A fitted model's guesses for known or invented materials (not first-principles results)

formula & method & remark & result \\
\hline
R$\bar{3}$m RbLuO$_{2}$(10$\bar{1}$4)/F$\bar{4}$3m aluminum antimonide (100) heterojunction & ML-r2SCAN+rVV10 with HSE06 band edges & - & valence-band edge of RbLuO$_{2}$ above that of AlSb -2.83 eV \\
Pnma dicalcium silicide (011)/Pnnm indium monosulfide (010) heterojunction, lattice match 2 & ML-r2SCAN+rVV10 with HSE06 band edges & - & valence-band edge of Ca$_{2}$Si above that of InS 1.09 eV \\
Fm$\bar{3}$m calcium fluoride (111)/R$\bar{3}$m strontium orthovanadate (0001) heterojunction & ML-r2SCAN+rVV10 with HSE06 band edges & - & valence-band edge of CaF$_{2}$ above that of Sr$_{3}$V$_{2}$O$_{8}$ -2.98 eV \\
Fd$\bar{3}$m silicon(110)/P6$_{3}$/mmc molybdenum disulfide (0001) heterojunction, lattice match 2 & ML-r2SCAN+rVV10 with HSE06 band edges & - & valence-band edge of Si above that of MoS$_{2}$ 0.12 eV \\
Cc copper germanium selenide (010)/R3m Ga$_{3}$PO$_{7}$(11$\bar{2}$0) heterojunction & ML-r2SCAN+rVV10 with HSE06 band edges & - & valence-band edge of Cu$_{2}$GeSe$_{3}$ above that of Ga$_{3}$PO$_{7}$ 3.25 eV \\
Pnma GeS(001) on R-3c Al2O3(0001), fit 3 & ML-r2SCAN+rVV10 with HSE06 band edges & - & valence-band edge of GeS above that of Al$_{2}$O$_{3}$ 2.46 eV \\
Fm$\bar{3}$m thorium dioxide (110)/R$\bar{3}$m KYS$_{2}$(10$\bar{1}$4) heterojunction & ML-r2SCAN+rVV10 with HSE06 band edges & - & valence-band edge of ThO$_{2}$ above that of KYS$_{2}$ -1.86 eV \\
P$\bar{3}$m1 praseodymium oxysulfide (0001)/F$\bar{4}$3m gallium antimonide (110) heterojunction & ML-r2SCAN+rVV10 with HSE06 band edges & 4f levels left out & valence-band edge of Pr$_{2}$O$_{2}$S above that of GaSb -2.21 eV \\
F$\bar{4}$3m indium arsenide (110)/P$\bar{3}$m1 CaCd$_{2}$As$_{2}$(0001) heterojunction & ML-r2SCAN+rVV10 with HSE06 band edges & - & valence-band edge of InAs above that of CaCd$_{2}$As$_{2}$ -0.27 eV \\
R$\bar{3}$m AgScO$_{2}$(0001)/P$\bar{3}$m1 BaMg$_{2}$Sb$_{2}$(0001) heterojunction & ML-r2SCAN+rVV10 with HSE06 band edges & - & valence-band edge of AgScO$_{2}$ above that of BaMg$_{2}$Sb$_{2}$ -1.48 eV \\
Pnnm indium monosulfide (100)/Fm$\bar{3}$m sodium telluride (111) heterojunction & ML-r2SCAN+rVV10 with HSE06 band edges & - & valence-band edge of InS above that of Na$_{2}$Te -1.87 eV \\
P6$_{3}$/mmc molybdenum diselenide (0001)/Cmc2$_{1}$ bismuth metasilicate (110) heterojunction & ML-r2SCAN+rVV10 with HSE06 band edges & - & valence-band edge of MoSe$_{2}$ above that of Bi$_{2}$SiO$_{5}$ 0.71 eV \\
F-43m ZnS(110) on Fd-3m Si(100) & ML-r2SCAN+rVV10 with HSE06 band edges & - & valence-band edge of ZnS above that of Si -1.62 eV \\
Fdd2 palladium tetrafluoride (100)/R$\bar{3}$m thallium(I) oxide (0001) heterojunction & ML-r2SCAN+rVV10 with HSE06 band edges & - & valence-band edge of PdF$_{4}$ above that of Tl$_{2}$O -1.56 eV \\
P-43m Cu3NbSe4(100) on Pm-3m BaZrO3(100) & ML-r2SCAN+rVV10 with HSE06 band edges & - & valence-band edge of Cu$_{3}$NbSe$_{4}$ above that of BaZrO$_{3}$ 0.88 eV \\
Fd$\bar{3}$m germanium(100)/Imm2 SrSi$_{6}$N$_{8}$(010) heterojunction & ML-r2SCAN+rVV10 with HSE06 band edges & - & valence-band edge of Ge above that of SrSi$_{6}$N$_{8}$ 2.11 eV \\